Machine-learning estimates for possibly hypothetical materials:

When Ba1 K1 Nb1 O6 Sb1 [F-43m, cubic] is calculated with ML-DFT-r2SCAN, the estimated band-gap energy is 0.00 eV.

We ran ML-r²SCAN+rVV10 with HSE06 band edges on P-6m2 WC(10-11) on P63mc PbI2(0001) [4H polytype] (remark: this method failed a lab check) and found that its Schottky barrier to the conduction band is -0.25 eV.

When Sc18Si2SnSe2S11 [I4/mmm] is calculated with ML-DFT-r2SCAN, the unscreened plasma frequency is 3.43 eV.

When amorphous (SnO2)0.824(Ta2O5)0.176 is calculated with ML-r²SCAN+rVV10 (remark: a learned potential made the glass), the modulus of elasticity is 117 GPa.

When BaGe2Te6Pd24 [P-4m2] is calculated with ML-DFT-r2SCAN, the unscreened plasma frequency is 2.70 eV.

When BL NbNi2Te3 is calculated with ML-r²SCAN+rVV10 (remark: this method failed a lab check), the W_sep is 0.357 J/m2.

We ran ML-r²SCAN+rVV10 with HSE06 band edges on monolayer MoTe2 on graphite (remark: this method failed a lab check) and found that its Schottky barrier to the conduction band is 0.85 eV.

We ran ML-DFT-HSE06 on substitutional P on the S site in wurtzite-kesterite Ag2ZnSiS4 (remark: further charges may be stable) and found that its (0/-) CTL above the VBM is 1.17 eV.

We ran ML-r²SCAN with HSE06 band edges on a titanium aluminum carbide 312 contact on aluminum phosphide (001) (remark: this method failed a lab check) and found that its Schottky barrier to the conduction band is 0.42 eV.

When Ti8Zn3Sn21Pd29 [P4/mmm] is calculated with ML-r²SCAN, quasi-harmonic to first order, the αV/3 at 300 K (r2SCAN) is 14.2 ppm/K.

We ran ML-DFT-r2SCAN on the B2 C2 Fe5 Nb6 (01-12) surface [R-3m, rhombohedral] and found that its work function φ is 3.99 eV.

We ran ML-r²SCAN+rVV10 with HSE06 band edges on P21/c BaO2H2(001) on Pm-3m BaSnO3(110) and found that its barrier height for holes going from BaO2H2 to BaSnO3 is 0.20 eV.

We ran ML-DFT-r2SCAN on Au3 Co1 Ga2 [P4/mmm, tetragonal] and found that its estimated band-gap energy is 0.00 eV.

When substitutional Ga on the Mg site in Ge1 Mg2 [Fm-3m, cubic] is calculated with ML-r²SCAN with HSE06 band edges (remark: further charges may be stable), the (+/0) CTL above the VBM is 0.48 eV.

We ran ML-HSE06 with spin–orbit coupling on InAs/Al0.875Ga0.125As0.6875P0.3125 on InAs(001) (remark: this method failed a lab check) and found that its barrier height for electrons going from InAs to Al0.875Ga0.125As0.6875P0.3125 is 0.68 eV.

We ran ML-DFT-r2SCAN on a LaCu2 contact on indium phosphide (100) and found that its interface energy per unit area is -1.50 J/m2.